Surrogate-model predictions for known or invented materials

Calculations on the K0.5Na0.5NbO3/LaAl0.75Sc0.25O3 heterojunction on PrScO3(001) with an ML model of a dielectric-dependent hybrid + SOC (remark: this method failed a lab check) yield a conduction band offset of the second layer with respect to the first layer of 2.83 eV.

Calculations on the YScO3/LaGa0.5In0.5O3 heterojunction on NdScO3(001) with an ML model of a dielectric-dependent hybrid + SOC (remark: this method failed a lab check) yield a valence band offset of the first layer with respect to the second layer of 0.07 eV.

Calculations on LaRh2 on ZnO(0001) with ML-r2SCAN yield an interface energy E_int of -2.87 J m⁻².

Calculations on SrSnO3/PbGeO3 on KTaO3(001) with an ML model of a dielectric-dependent hybrid + SOC (remark: this method failed a lab check) yield a conduction band offset of the second layer with respect to the first layer of -2.23 eV.

With ML-r2SCAN, we obtain for the (170) surface of C4H6O2N4 (Cmcm) an E_vac − E_VBM of 6.46 eV.

Calculations on the niobium vanadium antimonide Nb3VSb4 (P4/mmm) with ML-r2SCAN yield a predicted band gap of 0.00 eV.

Calculations on SrCuO2 (Pnma) with ML-r2SCAN+U yield a bulk modulus B_0 of 101 GPa.

Calculations on amorphous Hf48Zr30Si16Al6 oxide with ML-r2SCAN (remark: a learned potential made the glass) yield a static k value of 16.6.

Calculations on Pt(111) deposited on TaC(100), lattice match 2 with ML-r2SCAN+rVV10 (remark: this method failed a lab check) yield a work of separation of 3.40 J m⁻².

Calculations on Ti4CN3 (R-3m) with ML-PBEsol yield a shear modulus μ of 207 GPa.

Calculations on germanium in copper at 550 K with ML-r2SCAN yield a ΔG_seg (bulk → GB) of -0.39 eV.

With ML-r2SCAN+U, we obtain for MnZr(BO3)2 (R-3) (at 300 kelvin) a monoisotopic lattice thermal conductivity of 6.6 W/(m·K).

With ML-r2SCAN+U, we obtain for the CaLaNiTaO6 (011) surface (Pc) a surface energy σ of 1.37 J m⁻².

Calculations on MgAuTa2B4 (Pmmm) with ML-r2SCAN yield a bulk modulus B_0 of 211 GPa.

Calculations on the AgMo2(PO4)3 (111) surface (C2/c) with an ML model of the study of adsorption in HSE06+D4 (starting from r2SCAN's structures) yield a H adsorption energy (HSE06+D4) of -1.39 eV.

Calculations on the CaTiO3(100) (orthorhombic perovskite type)/Rh(111) interface with ML-r2SCAN+rVV10 with HSE06 band edges yield an electron barrier height of 0.44 eV.

With ML-r2SCAN, we obtain for CdHfO3 (P21/c) (temperature: 300) a direction-averaged phonon thermal conductivity of the isotopically pure crystal at room temperature from the Boltzmann transport equation with r2SCAN of 3.15 W/(m·K).

With ML-r2SCAN, we obtain for the Nb3C3Ge (010) surface (Cm) a surface energy σ of 1.86 J m⁻².

Calculations on amorphous La67As20Sc13 oxide with an ML model of a learned potential yield a specific mass of 5.47 g/cc.

Calculations on the intermetallic CuZnBi2 (01-14) surface (P-3m1) with ML-r2SCAN yield a work function φ of 4.21 eV.

With ML-r2SCAN, we obtain for Pb5V3O12F (P63/m) a shear modulus μ of 23.6 GPa.

Calculations on amorphous HfLaOxNy (Hf:La = 97:3, O:N = 85:15) with ML-r2SCAN with HSE06's shift (remark: a learned potential made the glass; this method failed a lab check) yield a predicted Tauc gap of 4.12 eV.

With ML-r2SCAN+rVV10, we obtain for monolayer HfSe2 supported on Ir(111) an unrelaxed work of adhesion of 1.15 J m⁻².

With ML-r2SCAN, we obtain for a neutral missing Si atom in cesium silicide Cs2Si (P-3m1) (Si-rich regime) a ΔE_f of 0.98 eV.